Calculated results with some random noise added

compound, space group, case, method, remark, result
diamond, -, Be_C-Be_C pair, approximate HSE06, -, binding energy (positive if they attract) (Fermi level at the conduction band's bottom) -3.44 eV
h-BN, -, O_N substitution next to a vacant N site, approximate HSE06, O_N–v_N(+1) has rearranged away from the named sites; O_N–v_N can rearrange into a lower defect, binding energy (positive if they attract) (between neutral defects) -0.36 eV
wurtzite ZnO, -, Sn on the Zn site beside Si at a Zn site, approximate HSE06, Si_Zn–Sn_Zn(+4) may not be converged, "complex binding energy, Si_Zn(+2) + Sn_Zn(+2) → Si_Zn–Sn_Zn(+4) -1.39 eV"
monoclinic HfO2, -, Ba substituting for Hf with Mg on the Hf sublattice as its nearest neighbour, approximate HSE06, the host may rearrange around Ba_Hf–Mg_Hf(0); the host may rearrange around Ba_Hf(0), neutral-state association energy 1.35 eV
anatase TiO2, I41/amd, Nb on Ti's site next to a vacancy of Ti, approximate HSE06, the host may rearrange around Nb_Ti–v_Ti(+2); the host may rearrange around v_Ti(0), binding energy (attraction positive) for Nb_Ti(+1) + v_Ti(0) + h⁺ → Nb_Ti–v_Ti(+2) 0.8 eV
wurtzite GaN, -, nearest-neighbour pair of a single Sc atom replacing Ga and one C atom in place of a host N atom, approximate HSE06, -, binding energy (positive if they attract) (between neutral defects) 0.55 eV
cubic In2O3, -, complex of Hf in place of one In atom and substitutional Ti on the In sublattice, approximate HSE06, -, charge-conserving binding energy for Hf_In(+1) + Ti_In(+1) → Hf_In–Ti_In(+2) -0.09 eV
zinc-blende SiC, -, single N atom replacing C directly beside the H_i defect, approximate HSE06, -, binding energy (positive if they attract) (Fermi level at the valence band's top) -0.54 eV
hexagonal La2O3, -, nearest-neighbor pair of a H_i interstitial and a N atom occupying an O site, approximate HSE06, -, binding energy (positive if they attract) (Fermi level at the conduction band's bottom) -0.18 eV
zinc-blende InP, -, 1NN complex of Zn on the In sublattice with Mg at a site normally held by In, approximate HSE06, -, pair binding energy for a Fermi level at the conduction band's bottom -0.58 eV
HfSiO4, I41/amd, N on O's site next to Ti on Hf's site, approximate HSE06, -, binding energy of the -2 complex -0.27 eV
wurtzite BeO, P63mc, substitutional F on the O site with F on the O sublattice as its nearest neighbour, approximate HSE06, -, binding energy of the pair in charge state +2 -0.95 eV
β-Ga2O3, -, one Fe atom in place of a host Ga atom and the Ca_Ga substitutional defect side by side, approximate HSE06, -, neutral complex dissociation energy 0.93 eV
cubic Sc2O3, Ia-3, Zr on Sc's site next to interstitial H, approximate HSE06, -, binding energy (positive if they attract) (between neutral defects) 3.93 eV
θ-Al2O3, -, F occupying one O site in the first coordination shell of N on the O sublattice, approximate HSE06, -, "binding energy, neutral complex from neutral partners 4.61 eV"
quartz (SiO2), P3221, single H interstitial as a nearest neighbour of Ga on the Si sublattice, approximate HSE06, -, binding energy with pair and constituents neutral 5.84 eV